Learned estimates of DFT results for possibly hypothetical materials (not first-principles results)

With ML-r2SCAN, we obtain for SrCaMgN2 (space group I4mm) an incompressibility K of 69 GPa.

Calculations on LaPtTiSi$_2$ (space group I$\bar{4}$m2, no. 119) with ML-r2SCAN yield an incompressibility K of 124 GPa.

With ML-r2SCAN, we obtain for Ba$_2$SrSc$_2$O$_6$ (space group I4/mmm, no. 139) an incompressibility K of 104 GPa.

Calculations on LiTlF$_4$ (space group Pbcn, no. 60) with ML-r2SCAN yield an incompressibility K of 70 GPa.

Calculations on Ti$_2$Ni$_2$AlSb (space group I$\bar{4}$2d, no. 122) with ML-r2SCAN yield an incompressibility K of 141 GPa.

Calculations on Nb$_5$Al$_3$ (space group I4/mcm, no. 140) with ML-r2SCAN yield an incompressibility K of 161 GPa.

Calculations on La$_3$CAs (space group Cmcm, no. 63) with ML-r2SCAN yield an incompressibility K of 58 GPa.

Calculations on SrSc(PO$_4$)$_2$ (space group C2/m, no. 12) with ML-r2SCAN yield an incompressibility K of 54 GPa.

Calculations on PtCr2Zn (space group P4/mmm) with ML-r2SCAN yield an incompressibility K of 144 GPa.

Calculations on YIrAl4Ge2 (space group P4/mmm) with ML-r2SCAN yield an incompressibility K of 104 GPa.

With ML-r2SCAN, we obtain for V$_5$Al$_2$N$_3$ (space group R$\bar{3}$m, no. 166) an incompressibility K of 194 GPa.

Calculations on ordered AlV$_4$Si$_{0.5}$Sn$_{0.5}$C$_2$ (space group P$\bar{3}$1m, no. 162) with ML-r2SCAN yield an incompressibility K of 183 GPa.